Estimates for ideal, clean interfaces

Calculations on the IrSi(101) (Pnma)/V$_3$Si(100) (Pm$\bar{3}$n) interface with ML-estimated r²SCAN+rVV10 yield a work of interfacial separation of 4.46 J/m2.
Calculations on I4/mcm Zr2Ni(101) on P4/nmm PrOI(001) with ML-estimated r²SCAN+rVV10 (remark: this method failed a lab check: work of separation) yield a work of interfacial separation of 0.55 J/m2.
Calculations on the ZrRu(110) (Pm$\bar{3}$m)/In$_2$O$_3$(110) (Ia$\bar{3}$) interface with ML-estimated r²SCAN+rVV10 (remark: this method failed a lab check: work of separation) yield a work of interfacial separation of 3.27 J/m2.
Calculations on TaC(001) covered by Cd(0001) with ML-estimated r²SCAN+rVV10 (remark: this method has passed no lab check, and failed one on pairs that react) yield a work of separation (WoS) of 1.13 J/m2.
With ML-estimated r²SCAN+rVV10, we obtain for the ScB$_2$(0001) (P6/mmm)/TiAl$_3$(001) (I4/mmm) interface a work of interfacial separation of 5.71 J/m2.
Calculations on the Pt(110) (Fm$\bar{3}$m)/VN(100) (Fm$\bar{3}$m) interface with ML-estimated r²SCAN+rVV10 yield a work of interfacial separation of 2.7 J/m2.
With ML-estimated r²SCAN+rVV10, we obtain for P63/mcm Ti5Si3(10-10) on Pm-3m BaZrO3(110) (remark: this method failed a lab check: work of separation) a work of interfacial separation of 2.31 J/m2.
Calculations on the B$_6$P(0001) (R$\bar{3}$m)/Cu$_2$O(111) (Pn$\bar{3}$m) interface with ML-estimated r²SCAN+rVV10 yield a work of interfacial separation of 2.88 J/m2.
Calculations on the Mg(10$\bar{1}$0) (P6$_3$/mmc)/TiW(111) (Fd$\bar{3}$m) [bcc (111)] interface with ML-estimated r²SCAN+rVV10 yield a work of interfacial separation of 2.67 J/m2.
Calculations on the W(111) (Im$\bar{3}$m)/CaCd$_2$P$_2$(0001) (P$\bar{3}$m1) interface with ML-estimated r²SCAN+rVV10 (remark: this method failed a lab check: work of separation) yield a work of interfacial separation of 3.26 J/m2.
With ML-estimated r²SCAN+rVV10, we obtain for P63/mmc Mg(10-11) on Imma Zn2SnO4(001) [spinel (100)] (remark: this method failed a lab check: work of separation) a work of interfacial separation of 1.77 J/m2.
Calculations on the HfB$_{12}$(111) (Fm$\bar{3}$m)/Cr$_3$C(010) (Pnma) interface with ML-estimated r²SCAN+rVV10 yield a work of interfacial separation of 6.93 J/m2.
Calculations on the Nb$_3$Pt(111) (Pm$\bar{3}$n)/KYS$_2$(0001) (R$\bar{3}$m) interface with ML-estimated r²SCAN+rVV10 (remark: this method failed a lab check: work of separation) yield a work of interfacial separation of 0.45 J/m2.
Calculations on the TaN(10$\bar{1}$0) (P$\bar{6}$m2)/PaIr$_3$(100) (Pm$\bar{3}$m) interface with ML-estimated r²SCAN+rVV10 yield a work of interfacial separation of 2.97 J/m2.
Calculations on P4/nmm LaOF(101) on F-43m GaAs(111)A with ML-estimated r²SCAN+rVV10 yield a work of interfacial separation of 1.07 J/m2.
Calculations on Ta$_2$O$_5$(100) covered by Rh(111) with ML-estimated r²SCAN+rVV10 (remark: this method failed a lab check: a work of adhesion's change between two substrates) yield a work of separation (WoS) of 1.25 J/m2.
With ML-estimated r²SCAN+rVV10, we obtain for Pm-3m TiRu(111) on Fm-3m TaC(100) a work of interfacial separation of 3.41 J/m2.
With ML-estimated r²SCAN+rVV10, we obtain for the GaP(111)A (F$\bar{4}$3m)/Si(111) (Fd$\bar{3}$m) interface a work of interfacial separation of 2.03 J/m2.
Calculations on the RuSe$_2$(100) (Pa$\bar{3}$)/CuAlO$_2$(01$\bar{1}$2) (R$\bar{3}$m) interface with ML-estimated r²SCAN+rVV10 yield a work of interfacial separation of 0.79 J/m2.
Calculations on Ru(0001) on Y2Si2O7(110) (thortveitite structure) with ML-estimated r²SCAN+rVV10 (remark: this method failed a lab check: a work of adhesion's change between two substrates) yield a work of separation (WoS) of 1.08 J/m2.
With ML-estimated r²SCAN+rVV10, we obtain for the Zr$_3$O(10$\bar{1}$1) (R$\bar{3}$c)/SrNbO$_3$(010) (Pnma) interface a work of interfacial separation of 2.45 J/m2.
Calculations on the SrSn(010) (Cmcm)/Ru(10$\bar{1}$0) (P6$_3$/mmc) interface with ML-estimated r²SCAN+rVV10 yield a work of interfacial separation of 2.11 J/m2.
With ML-estimated r²SCAN+rVV10, we obtain for the TiRu(110) (Pm$\bar{3}$m)/PbS(110) (Fm$\bar{3}$m) interface (remark: this method failed a lab check: work of separation) a work of interfacial separation of 2.45 J/m2.
Calculations on the CdTe(110) (F$\bar{4}$3m)/Ag$_2$GeO$_3$(011) (P2$_1$2$_1$2$_1$) interface with ML-estimated r²SCAN+rVV10 yield a work of interfacial separation of 1.2 J/m2.